K2Mg(SnO3)2 [R-3m]'s room-temperature ML-estimated bulk modulus B is 109 gigapascals.